Estimated by a model fitted to DFT

We ran ML-predicted HSE06 on Cl on the O sublattice and C on the Zr sublattice side by side in monoclinic ZrO2 (remark: shallow levels aren't counted) and found that its transition level below conduction band (+3/+1) is 4.57 eV.
We ran ML-predicted HSE06 on As on Al's site next to interstitial Ni in corundum (Al2O3) (remark: shallow levels aren't counted) and found that its transition level below conduction band (+2/+1) is 4.77 eV.
We ran ML-HSE06 on interstitial As in the +3 charge state in Si (diamond-cubic) and found that its activation energy for migration is 1.43 eV.
When a complex of an interstitial H atom and the Ta-on-Zn substitution at nearest-neighbour separation in wurtzite ZnO (space group P63mc) is calculated with ML-estimated HSE06 (remark: shallow levels aren't counted), the energy of the +3/+2 transition above the valence band top is 1.69 eV.
When the Sn_Sc-C_i pair in cubic Sc2O3 (space group Ia-3) is calculated with ML-estimated HSE06, the charge-conserving binding energy for Sn_Sc(-1) + C_i(-2) → Sn_Sc–C_i(-3) is 0.16 eV.
We ran ML-HSE06 on the Y_Zn-V_Zn complex in zinc-blende ZnTe and found that its binding energy evaluated at mid-gap is 0.84 eV.
We ran ML-HSE06 on C replacing an O atom next to Ta at a La site in hexagonal La2O3 (space group P-3m1) and found that its binding energy for C_O(+4) + Ta_La(+2) → C_O–Ta_La(+6) is 0.17 eV.
When B on Hf's site next to Sn on Hf's site in HfO2 (space group Pca21) is calculated with surrogate HSE06 (remark: shallow levels aren't counted), the transition level below conduction band (0/-1) is 4.96 eV.
We ran ML-HSE06 on a complex of interstitial Na and a single Co interstitial at nearest-neighbour separation in periclase (MgO) and found that its complex binding energy, Co_i(+1) + Na_i(+1) → Co_i–Na_i(+2) is -0.29 eV.
We ran estimated HSE06 on substitutional hafnium on the silicon sublattice beside substitutional calcium on the silicon sublattice in sinoite (Si2N2O) (remark: shallow levels aren't counted) and found that its +1/0 ionization level above the VBM is 0.51 eV.
We ran surrogate HSE06 on the O interstitial paired with one Cr atom in an interstitial position at nearest-neighbour distance in Ge-I and found that its binding energy (positive if they attract) (Fermi level at the valence band's top) is 0.59 eV.
When the 1NN complex of In substituting for Al with substitutional Zr on the Al site in wurtzite AlN is calculated with ML-HSE06, the binding energy with the Fermi level at the valence band's top is -0.03 eV.
We ran ML-predicted HSE06 on the Nb_B-Fe_i pair in h-BN (space group P63/mmc) (remark: shallow levels aren't counted) and found that its location of ε(-1/-2) above the valence band edge is 5.27 eV.
When the first-neighbour pair formed by the Si-on-Ga substitution and a single Be interstitial in ZB GaAs is calculated with estimated HSE06, the association energy for Si_Ga(+1) + Be_i(0) → Si_Ga–Be_i(+1) is 0.4 eV.
When a nearest-neighbor pair of a C_i interstitial and substitutional titanium on the silicon sublattice in β-Si3N4 (space group P63/m) is calculated with estimated HSE06 (remark: shallow levels aren't counted), the +1/0 charge-state transition energy above the VBM is 1.94 eV.
We ran ML-predicted HSE06 on S occupying one Si site directly beside substitutional Sb on the Si site in 4H-SiC and found that its Fermi-level-dependent binding energy at the conduction band's bottom is 0.5 eV.